- amorphous hafnium strontium oxynitride (Sr/(Hf+Sr) = 0.15, N/(N+O) = 0.5): ML-r2SCAN with HSE06's shift (remark: a learned potential made the glass; this method failed a lab check) estimated E_g (Tauc) 3.23 eV
- amorphous Ta0.82Ti0.18O2.41: ML-r2SCAN+rVV10 (remark: a learned potential made the glass) formation energy per atom -3.07 eV/atom
- crystalline Ru3Tc on amorphous HfSiO4: ML-r²SCAN (remark: a learned potential made the glass) unrelaxed work of adhesion 1.08 J/m^2
- Sn4V3W2 (space group C2/m): ML-r²SCAN shear modulus of elasticity 62 GPa
- Zr2O3(CO3) (space group C2/m): ML-GW (G0W0@r2SCAN) estimated bandgap energy 6.03 eV
- RhTa11N12 (space group C2): ML-HSE06 estimated bandgap energy 0.00 eV
- SiS2(010) [Ibam] on ZnO(0001)A [P63mc]: ML-r2SCAN+rVV10 (remark: this method failed a lab check) W_sep 0.83 J/m^2
- single-layer ZrSe2 supported on TiTe2: ML-r2SCAN+rVV10 with HSE06 band edges (remark: this method failed a lab check) electron Schottky barrier 0.26 eV
- Rb3Cu2O5(001) slab (space group Cmcm), from the bulk band edges: ML-r²SCAN E_vac − E_VBM 4.30 eV
- Hf2ZnAl3 (space group R-3m): ML-r²SCAN bulk elastic modulus 129 GPa
- Ba2Sc2O5 (space group P4/mmm): ML-r²SCAN (remark: without LO-TO splitting) highest Γ-point phonon frequency 733 cm⁻¹
- Sn2GeOsS4 (space group P1), osmium vacancy hopping, ion charge: 2, path: the easiest: ML-r2SCAN on a learned potential's paths migration barrier 2.75 eV
- Ga(010) in contact with Co-ended FeSi-structured CoSi(111): ML-r2SCAN+rVV10 (remark: this method failed a lab check) W_sep 2.52 J/m^2
- WFe2V3O12 (space group P-1): ML-r2SCAN+U bulk elastic modulus 116 GPa
- BL NbSe4Br: ML-r2SCAN+rVV10 (remark: this method failed a lab check) work of separation W_sep 0.272 J/m^2
- SrAg2Au3 (space group P6/mmm): ML-r²SCAN Drude plasma frequency 6.11 eV